Predictions of a model fitted to DFT for known or invented materials.

formula & method & interface energy [J/m²] \\
\hline
Ti$_{2}$Cu$_{3}$/Ge (100) interface & ML-r2SCAN & -0.3 \\
Eu/AlGaN$_{2}$ (10-10) interface & ML-r2SCAN & -0.1 \\
LaZn on H-terminated diamond(110) & ML-r2SCAN & -0.1 \\
Cu$_{2}$Sb/AlGaN$_{2}$ (0001) interface & ML-r2SCAN & 1.4 \\
LaRh$_{2}$/3C-SiC (110) interface & ML-r2SCAN & 1.6 \\
PdSb2 on Ge(001) & ML-r2SCAN & 0.8 \\
CuAl/SiGe (100) interface & ML-r2SCAN & 1.1 \\
WSi2 on 6H-SiC(000-1) & ML-r2SCAN & 2.5 \\
Mo5Si3 on Ga2AsP(110) & ML-r2SCAN & 1.5 \\
ZrVSi on AlGaN2(0001) & ML-r2SCAN & 0.4 \\
VZn3 on ZnTe(110) & ML-r2SCAN & 1.0 \\
ErAu$_{2}$/Si (100) interface & ML-r2SCAN & 0.7 \\
TaN/GaN (000-1) interface & ML-r2SCAN & -1.1 \\
TiNi$_{2}$Ga/BAs (110) interface & ML-r2SCAN & 1.1 \\
AuGa$_{2}$/AlGaAs$_{2}$ (110) interface & ML-r2SCAN & 0.8 \\
MoNi$_{3}$/CdSe (000-1) interface & ML-r2SCAN & 1.1 \\
Hf$_{5}$Si$_{3}$/Si (111) interface, with Hf segregation & ML-r2SCAN & 0.6 \\
WB on SiGe(001) & ML-r2SCAN & 1.8 \\
PtGe/ZnTe (001) interface & ML-r2SCAN & 0.9 \\
Be2Fe on 4H-SiC(000-1) & ML-r2SCAN & 2.6 \\
NbPtSi/α-Ga$_{2}$O$_{3}$ (0001) interface & ML-r2SCAN & 0.2 \\
Hf$_{5}$Ge$_{3}$/c-BN (001) interface & ML-r2SCAN & 3.1 \\
V$_{3}$Ir/diamond (111) interface & ML-r2SCAN & 3.6 \\
CoSi$_{2}$/c-BN (001) interface & ML-r2SCAN & 3.7 \\